# Neural-network predictions for real and hypothetical materials (not calculations)

ML-r2SCAN+rVV10 with HSE06 band edges run on Cu2SiSe3(010)/Ba5Nb4O15(0001) heterointerface finished: VBO (Cu2SiSe3 − Ba5Nb4O15) = 1.4 eV
ML-r2SCAN+rVV10 with HSE06 band edges run on Cmc21 Ge2ON2(110) on F-43m ZnS(100) finished: VBO (Ge2ON2 − ZnS) = -0.8 eV
ML-r2SCAN+rVV10 with HSE06 band edges run on P42/ncm AuBr(001) on P4/nmm Ba2OTe(001) finished: VBO (AuBr − Ba2OTe) = -1.0 eV
ML-r2SCAN+rVV10 with HSE06 band edges run on tetragonal BaTiO3(100)/ZnAl2O4(100) heterointerface, fit 2 finished: VBO (BaTiO3 − ZnAl2O4) = 1.9 eV